{"compound": "lithium zinc niobate(001) surface", "space_group": "P4_322", "system": "from the bulk band edges", "method": "ML-r²SCAN", "CBM depth below vacuum [eV]": 3.69}
{"compound": "HfS2O8(001) surface", "space_group": "C2/c", "system": "from the bulk band edges", "method": "ML-HSE06", "CBM depth below vacuum [eV]": 3.57}
{"compound": "Cu2ZnTiOSe3", "space_group": "Cm", "system": "(110) surface, from the bulk band edges", "method": "ML-HSE06", "CBM depth below vacuum [eV]": 4.01}
{"compound": "C7H14Na2N4Bi2(001) surface", "space_group": "P-1", "system": "from the bulk band edges", "method": "ML-r²SCAN+rVV10", "CBM depth below vacuum [eV]": 1.96}